ML-r2SCAN predicts that tetragonal BaO₆SrZr₂ (I4̄2m, #121) has a volumetric mass density of 5.77 g/cm³.

ML-r2SCAN predicts that tetragonal IrMg₄Ru (P4/mmm, #123) has a small-sphere absorption in water over the 400–700 nm range of 18.1 μm²/μm³.